Note: every value here is a machine-learned estimate of the named method's result; none was calculated or measured. Some random noise has been added.

For interstitial Mn as a nearest neighbour of a single Ti atom replacing Ga in Ga2O3 (remark: all defects neutral), the pair binding energy expected from surrogate HSE06 is 0.5 eV.
This section concerns a layer of NiAl(110) on a substrate of MoC(10-10) (tungsten carbide structure) with 1.2e15 atoms/cm² of C sandwiched between them (remark: this method has passed no lab check, and failed one on pairs that react), whose relaxed film-substrate work of separation in surrogate r2SCAN+rVV10 is 3.19 J/m².
Going by surrogate r2SCAN, the interfacial dopant segregation energy for Be at a site normally held by Si at an interface site in the Ni3Ge/Si(110) stack (remark: an idealized interface) should be -1.55 eV.
When the CuAu(101)/tetragonal zirconia-type ZrO2(001) interface after the addition of S at a coverage of 0.40 ML (remark: this method failed a lab check: a work of adhesion's change between two substrates) is treated with surrogate r2SCAN+rVV10, the relaxed separation work (lower of the values for leaving the impurity on the film or on the substrate) is 0.55 J/m².
Evaluating the relaxed work of separation for the interface between Ru(0001) and rhombohedral perovskite-type LaAlO3(10-14) containing 9.9e14 atoms/cm² of H (remark: not checked against measurements) with surrogate r2SCAN gives about 0.5 J/m2.
At the surrogate HSE06 level, the defect-pair binding energy for the 1NN complex of a single Cd atom replacing Ge with one Y atom in place of a host Ge atom in germanium (remark: all defects neutral) is about 1.56 eV.
Here the pairing energy (isolated neutral defects minus neutral pair, positive if bound) for Au at an interstitial site and a single Sc atom replacing Si in adjacent positions in the SiGe, ordered as zinc blende (the real alloy is random) lattice is given by surrogate HSE06 as 2.5 eV.
